Estimates, from a fitted model

For each compound: ML-estimated transverse sound velocity [km s⁻¹]; ML-estimated volume per atom [Å³]; ML-estimated Debye temperature [K]
Sr(HSe)2 [P-3m1] is 1.67 22 182
Mg2Si0.49Sn0.46Be0.04Bi0.01 is 3.68 23 429
Si0.5Ge0.5O2 is 3.20 12.8 458
Sc1.12Ir0.98Sb0.225Ge0.675 is 2.64 17.4 320
HgCdV2Sc2O10 is 2.73 13.2 374
SbNi7 is 2.72 11.8 369
V9Mg4SbSeO25 is 3.34 13.0 454
ZrK2I6 [Fm-3m] is 1.21 41 116
V2BeO4 is 4.54 9.3 661
CrGeSe3 is 1.95 22 233
CoZrP is 4.03 14.0 529
tricobalt phosphide is 3.08 10.9 426
Ga4Se3 is 2.21 23 254
TmSi0.08Al0.92 is 2.57 22 288
Zr0.91Ti0.09 is 2.36 23 264
Au9Cd15Ho is 1.52 20 191